Zr4BiSbRh10 (P-31m, No. 162) by ML-DFT-r2SCAN → bulk modulus 192 GPa
intermetallic Ca7Mg24Sn (C2/m, No. 12) by ML-DFT-PBEsol → bulk modulus 32.7 GPa
KSr3Hf2Nb2O12 (P-4m2, No. 115) by ML-DFT-r2SCAN → bulk modulus 181 GPa
C6H4N4O2Zn (P2_12_12_1, No. 19) by ML-r²SCAN+rVV10 → bulk modulus 19.4 GPa
BaCaLaMnSiHF4 (R3m, No. 160) by ML-DFT-r2SCAN → bulk modulus 64 GPa
intermetallic Sr5NiPd4 (Cmcm, No. 63) by ML-DFT-r2SCAN → bulk modulus 41.1 GPa
Na6Ag3IrRh2Au12 (R-3, No. 148) by ML-DFT-r2SCAN → bulk modulus 89 GPa
intermetallic VRh5Ni2 (I4/mmm, No. 139) by ML-DFT-r2SCAN → bulk modulus 254 GPa
Y3Co4Si2 (yttrium cobalt silicide) (C2/m, No. 12) by ML-DFT-r2SCAN → bulk modulus 100 GPa
intermetallic Nb6RhPd (P4/mmm, No. 123) by ML-DFT-r2SCAN → bulk modulus 200 GPa
intermetallic BaSr2Bi2 (P-3m1, No. 164) by ML-DFT-r2SCAN → bulk modulus 25.1 GPa
KGdCu6Ba12O32 (P-1, No. 2) by ML-r²SCAN+U → bulk modulus 73 GPa
MgCuGe2 (magnesium copper germanide) (Pnma, No. 62) by ML-DFT-r2SCAN → bulk modulus 77 GPa
La4CaSe2P (P2/m) by ML-r²SCAN+rVV10 → bulk modulus 55 GPa
La4Cu12Sb3As3P4 (Pmm2, No. 25) by ML-r²SCAN+rVV10 → bulk modulus 102 GPa
Zr5CdAl (P4/mmm) by ML-DFT-r2SCAN → bulk modulus 95 GPa
Ir3Ge2Se (P-3m1) by ML-DFT-r2SCAN → bulk modulus 111 GPa
Gd2BiSbBr4O4 (Cmce, No. 64) by ML-r²SCAN+rVV10 → bulk modulus 42.6 GPa
Sr2ZnO3 (strontium zinc oxide) (I4, No. 79) by ML-DFT-r2SCAN → bulk modulus 90 GPa
Tm4FeMnC4H2 (Pmmm, No. 47) by ML-DFT-r2SCAN → bulk modulus 130 GPa
FeZr3Pd2N (iron zirconium palladium nitride) (P4/mmm, No. 123) by ML-DFT-r2SCAN → bulk modulus 167 GPa
V4Al4Si2C9 (P-3m1) by ML-DFT-r2SCAN → bulk modulus 230 GPa
Hf2CdZnAs2N2 (R3m) by ML-r²SCAN+rVV10 → bulk modulus 123 GPa
IrPd6TlH2 (P4/mmm) by ML-DFT-PBEsol → bulk modulus 194 GPa